Estimates from a network trained on simulations for known or invented materials (not first-principles results):

* Ag3TaTe4 [Pmn21]: ML-r²SCAN+rVV10 estimated direct gap Eg,dir with spin-orbit coupling included 1.1 eV
* orthorhombic Rb₂Pt₃S₄ [#62]: ML-HSE06 estimated direct gap Eg,dir with spin-orbit coupling included 2.3 eV
* triclinic C₁₂H₃₂Au₂F₈N₂O₆ [#2]: ML-HSE06 estimated direct gap Eg,dir with spin-orbit coupling included 4.5 eV
* CsScGeSe3 [P21/m]: ML-r²SCAN+rVV10 estimated direct gap Eg,dir with spin-orbit coupling included 1.2 eV
* Ba4PbO6 [R-3c]: ML-HSE06 estimated direct gap Eg,dir with spin-orbit coupling included 3.4 eV
* RbAgSiTe3 [C2/m]: ML-r²SCAN+rVV10 estimated direct gap Eg,dir with spin-orbit coupling included 0.8 eV
* rhombohedral K₂BaSrAg₂Sn₂Cl₁₂ [#146]: ML-r²SCAN+rVV10 estimated direct gap Eg,dir with spin-orbit coupling included 3.2 eV
* tetragonal Cs₃SeH₅ [#127]: ML-HSE06 estimated direct gap Eg,dir with spin-orbit coupling included 3.5 eV